These calculated values have been blurred a little, so none is exact

We ran approximate r2SCAN on N(i)^-1 in GaSb in F-43m (zinc-blende) (remark: r2SCAN's barrier changed by -0.35 eV from the smaller supercell to the larger, so it may not be converged in the cell's size; The final single points moved r2SCAN's barrier by +0.31 eV, so it depends on the k-points, or on which electronic state a run finds) and found that its diffusion barrier (in all three dimensions) is 1.01 eV.
When the Al_Hf-Mg_Hf complex in polar orthorhombic HfO2 in Pca21 is calculated with approximate HSE06 (remark: the host may rearrange around Al_Hf–Mg_Hf(0); the host may rearrange around Al_Hf–Mg_Hf(-1)), the 0/-1 transition level relative to the CBM (downward) is 5.36 eV.
We ran approximate r2SCAN on He in interstitial configuration with charge 0 in InGaZnO4 (ordered crystalline) and found that its hopping barrier for long-range diffusion (along [0 1 0]) is 1.32 eV.
We ran approximate HSE06 on Ga on Si's site next to interstitial O in 4H-SiC and found that its ε(+1/0) referenced to the valence band edge is 0.08 eV.
When a magnesium atom occupying a carbon site next to substitutional sulfur on the carbon sublattice in C in Fd-3m is calculated with approximate HSE06, the charge transition level (+1/0) below the conduction band minimum is 4 eV.
We ran approximate HSE06 on O substituting for P immediately neighbouring the P monovacancy in zinc-blende InP (remark: the host may rearrange around O_P–v_P(+2); the host may rearrange around O_P–v_P(0)) and found that its location of ε(+2/0) above the valence band edge is 1.2 eV.
When Si on Zr's site next to a vacancy of O in baddeleyite (ZrO2) is calculated with approximate HSE06, the -1/-2 thermodynamic level (from VBM) is 4.88 eV.
We ran approximate HSE06 on C on O's site next to Mg on Ga's site in β-Ga2O3 and found that its complex binding energy for total charge -1 is -0.77 eV.
We ran approximate HSE06 on a nearest-neighbor pair of a Zn_Al substitution and a Ge_Al substitution in wurtzite AlN and found that its neutral-state association energy is 4.92 eV.
We ran approximate HSE06 on B on Si's site next to Sb on Si's site in SiGe, ordered as zinc blende (the real alloy is random) (remark: B_Si(-1) can rearrange into a lower defect) and found that its binding energy (positive if they attract) (between neutral defects) is 2.08 eV.
We ran approximate HSE06 on the P_Si-P_Si complex in HfSiO4 in I41/amd and found that its binding energy with the Fermi level at mid-gap is 0.13 eV.
We ran approximate r2SCAN on diffusing Ar interstitials in charge state 0 in rhombohedral LiTaO3 and found that its migration energy (in all three dimensions) is 2.31 eV.
When the Al_Si substitutional defect immediately neighbouring an interstitial H atom in alpha-quartz SiO2 is calculated with approximate HSE06, the pair binding energy for a Fermi level at mid-gap is 2.02 eV.
We ran approximate r2SCAN on Mg_Ca bound to a nearest-neighbour Ca vacancy in charge state -2 in CaF2 (fluorite-type) and found that its kinetic barrier to long-range diffusion (in all three dimensions) is 1.67 eV.
When a Ca_Al substitution next to a hydrogen interstitial in α-Al2O3 in R-3c is calculated with approximate HSE06, the binding energy (positive if they attract) (Ca_Al(+1) + H_i(+1) → Ca_Al–H_i(+2)) is 0.33 eV.
We ran approximate HSE06 on the Ca_Ga-Sc_Ga complex in wurtzite GaN and found that its binding energy associated with Ca_Ga(+1) + Sc_Ga(0) → Ca_Ga–Sc_Ga(+1) is 0.08 eV.
We ran approximate HSE06 on an extra Li atom between lattice sites directly beside a vacant Si site in diamond cubic Si in Fd-3m (remark: the atom fills the vacancy; the host may rearrange around v_Si(-2)) and found that its fixed-charge binding energy (q = -1) is 1.65 eV.
When N substituting for O in the first coordination shell of one N atom in place of a host O atom in wurtzite ZnO is calculated with approximate HSE06 (remark: the host may rearrange around N_O–N_O(+3); the host may rearrange around N_O(+3)), the binding energy (positive if they attract) (Fermi level at the valence band's top) is 2.03 eV.
We ran approximate HSE06 on Ti replacing a Mg atom beside B in place of one Mg atom in MgO in Fm-3m (remark: B_Mg–Ti_Mg can rearrange into a lower defect) and found that its binding energy (positive if they attract) (Fermi level at mid-gap) is 0.03 eV.
When a nearest-neighbor pair of a Zn_Ga substitution and S on the P site in zinc-blende GaP is calculated with approximate HSE06, the binding energy (positive if they attract) (Fermi level at the valence band's top) is 0.53 eV.
We ran approximate HSE06 on Ca on La's site next to a vacancy of O in rhombohedral LaAlO3 and found that its binding energy (positive if they attract) (Fermi level at the valence band's top) is 0.08 eV.
When a complex of a N_O substitution and substitutional N on the O sublattice in ZrSiO4 in I41/amd is calculated with approximate HSE06, the transition level below conduction band (0/-2) is 2.95 eV.
When the H_i defect directly beside B occupying one Ge site in germanium is calculated with approximate HSE06, the equilibrium binding energy at the conduction band's bottom is 0.19 eV.
We ran approximate r2SCAN on Cl on the O site paired with a O vacancy carrying total charge +1 in GeO2 (rutile) and found that its rate-limiting migration barrier (in all three dimensions) is 4.24 eV.
We ran approximate r2SCAN on Ge migration by the vacancy mechanism in W in Im-3m (bcc, on W's site, paired with a vacancy of W) and found that its kinetic barrier to long-range diffusion (in all three dimensions) is 1.99 eV.
We ran approximate HSE06 on N occupying one O site paired with the N-on-O substitution at nearest-neighbour distance in HfZrO4 in Pc (an ordered alloy) and found that its pair binding energy at total charge +3 is 2.85 eV.
When a magnesium atom occupying a gallium site beside arsenic replacing a gallium atom in zinc-blende GaAs in F-43m is calculated with approximate HSE06, the depth of the +1/0 level below the CBM is 0.88 eV.
When F on O's site next to N on O's site in cubic Sc2O3 is calculated with approximate HSE06, the energy gain upon F_O(0) + N_O(-1) → F_O–N_O(-1) is -0.04 eV.
We ran approximate HSE06 on a nearest-neighbor pair of the tungsten vacancy and a phosphorus atom occupying a selenium site in 2H-WSe2 in P63/mmc (remark: P_Se–v_W(-3) may not be converged; P_Se–v_W can rearrange into a lower defect) and found that its transition level for -2/-3 relative to the VBM is 0.97 eV.
We ran approximate HSE06 on a nearest-neighbor pair of C in place of one N atom and C in place of one N atom in hexagonal BN and found that its neutral complex dissociation energy is -0.46 eV.
We ran approximate HSE06 on F on O's site next to F on O's site in bixbyite Y2O3 and found that its binding energy (positive if they attract) (Fermi level at the host's own trapped hole's level) is 0 eV.
We ran approximate HSE06 on N on the O site beside a F_O substitution in hexagonal La2O3 (remark: F_O–N_O(+1) is lower with its parts further apart) and found that its E(+1/0) − E_VBM is 1.88 eV.